# Learned estimates of DFT results for real and hypothetical materials (not calculations)

| compound | symmetry | case | theory | remark | result |
|---|---|---|---|---|---|
| Ba$_5$Al$_9$Cu$_{10}$Ru$_6$ | P$\bar{4}$2m, #111 | - | ML-r²SCAN+rVV10 | - | bulk modulus K 57 GPa |
| Th$_2$N$_2$Te | P$\bar{3}$m1, #164 | nitrogen monovacancy (VN) | ML-r²SCAN with HSE06 band edges | further charges may be stable | E(0/+) - E$_{VBM}$ 1.49 eV |
| LuYO$_3$ | P2$_1$/c, #14 | Lu_Y + Y_Lu antisite pair, charge: 0 | ML-r²SCAN+U | - | formation energy of a pair of neighbouring anti-site defects 0.13 eV |
| Ba$_9$Ag$_{17}$Hg(11$\bar{2}$0) slab | R3m, #160 | - | ML-r²SCAN | - | work function φ 2.74 eV |
| La$_2$Mn$_2$Pt$_{11}$ | P4/mbm, #127 | - | ML-r²SCAN | without LO-TO splitting | highest optical phonon frequency at Γ 227 1/cm |
| a-GeSbTeSe (atomic ratio Ge:Sb:Te:Se = 35:14:34:17) | - | - | ML-r²SCAN with HSE06's shift | a learned potential made the glass; this method failed a lab check | predicted Tauc gap 0.54 eV |
| Ba$_{15}$Ti$_3$H$_{10}$C$_{16}$N$_{25}$ | C2, #5 | - | ML-r²SCAN+rVV10 | - | effective mass (holes) 10.1 m_0 |
| a-GeSeS (atomic ratio Ge:Se:S = 16:29:55) | - | - | an ML model of a learned potential | - | ρ$_{mass}$ 2.84 g/cm³ |
| TiN(110)–Bi$_2$Te$_3$ monolayer interface | - | - | ML-r²SCAN+rVV10 with HSE06 band edges | this method failed a lab check | Schottky barrier height for electrons -0.88 eV |
| InSb$_2$Rh$_4$Se$_6$(103) slab | P4mm, #99 | - | ML-r²SCAN+rVV10 | - | work function φ 4.86 eV |
| Zn$_{0.0625}$Mg$_{0.9375}$Te–In$_{0.125}$Al$_{0.8125}$Ga$_{0.0625}$Sb heterointerface, (001) orientation, at the in-plane lattice constant of InP | - | - | ML-HSE06 + spin-orbit coupling | this method failed a lab check | valence band offset of the first layer with respect to the second layer -1.21 eV |
| BaSrYGa2Cu4 | Pmm2 | - | ML-r²SCAN | - | shear modulus G 19.8 GPa |
| Ir(001)/NiSi$_2$(110) interface | - | - | ML-r²SCAN+rVV10 | this method failed a lab check | W$_{sep}$ 5.04 J m⁻² |
| Li$_{20}$Fe$_2$Co$_3$Se$_5$O$_{30}$ | Pm, #6 | - | ML-r²SCAN+U | - | effective mass (holes) 12.8 m_0 |
| Pd(001)/TaSi$_2$(0001) interface | - | - | ML-r²SCAN+rVV10 | this method failed a lab check | W$_{sep}$ 4.97 J m⁻² |
| Ti$_5$Sn$_3$ | P6$_3$/mcm, #193 | - | ML-r²SCAN+rVV10, quasi-harmonic to first order | - | r²SCAN orientation-averaged coefficient of linear thermal expansion at 300 K 8.9 ppm/K |
| tetragonal CdAlSi2As3 | I-42d, No. 122 | - | ML-r²SCAN | - | static dielectric constant 12.6 |
| a-Si–Ca–Al–O (27.1 at.% Si, 5.7 at.% Ca, 2.9 at.% Al and 64.3 at.% O) | - | - | ML-r²SCAN with HSE06's shift | a learned potential made the glass; this method failed a lab check | predicted Tauc gap 6.93 eV |
| VCrRh$_6$(112) slab | P4/mmm, #123 | - | ML-RPBE | - | E$_{ads}$(H) from RPBE -0.56 eV |
| Sn7GeO16 | Immm | F on O's site | ML-HSE | further charges may be stable | E(0/+) - E$_{VBM}$ 2.85 eV |
| Pt3Sn(111) on CaMoO4(001) (scheelite structure) | - | - | ML-r²SCAN+rVV10 with HSE06 band edges | - | Schottky barrier height for electrons 0.94 eV |
| calcium sulfide (CaS) | Fm$\bar{3}$m, #225 | vanadium-on-calcium substitution | ML-r²SCAN with HSE06 band edges | further charges may be stable | E(0/+) - E$_{VBM}$ 1.53 eV |
| Cs$_3$KMg$_2$F$_9$ | P$\bar{3}$m1, #164 | - | ML-r²SCAN, quasi-harmonic to first order | - | r²SCAN orientation-averaged coefficient of linear thermal expansion at 300 K 23.9 ppm/K |
| AuCuC2 | C2/m | - | ML-r²SCAN | - | shear modulus G 40.2 GPa |